| Compound | Symmetry | Method | Result |
|---|---|---|---|
| AlScF6 | C2/m | ML-r2SCAN + SOC | k-linear spin-splitting coefficient of the valence band 0.000 eV Å |
| Na2Si4Pb6S15 | Cm | ML-r2SCAN+rVV10 | estimated V(∂Eg^dir/∂V) 1.4 eV |
| Mg2CaGdO4 | P2/m | ML-r2SCAN meta-GGA | smallest principal value of unscreened ħω_p 1.4 eV |
| Bi6K5Cs10 | Ibam | ML-r2SCAN meta-GGA | rms band velocity at the Fermi level 1.5 ×10⁵ m/s |
| Bi2ZrBa7P3 | P4/nmm | ML-r2SCAN+rVV10 | spin-orbit-corrected cohesive energy E_coh 3.9 eV atom⁻¹ |
| SnCeK2Te4 | P2/m | ML-r2SCAN+rVV10 | valence-band separation Ev1 − Ev2 within the VBM spin channel 0.32 eV |
| PdS6Br2 | P-1 | ML-r2SCAN+rVV10 and r2SCAN | polaron-renormalized hole effective mass 1.8 m0 |
| CaRuF6 | P312 | ML-r2SCAN shifted to the HSE06 gap | birefringence at 589 nm 0.03 |